ML-HSE06 hybrid DFT gives the H interstitial in CuInO<sub>2</sub> (space group P6<sub>3</sub>/mmc) (remark: further charges may be stable) a (+/0) defect level above the top of the valence band of 0.81 eV.
ML-r²SCAN+rVV10 gives NaCdSc<sub>3</sub>S<sub>6</sub> (001) (space group C2) an ionization potential of 4.30 eV.